# Learned estimates of DFT results for materials that may not exist

ML-HSE gives monoclinic Sr2ScMoO6 [P2_1/c] an estimated bandgap of 0.96 eV.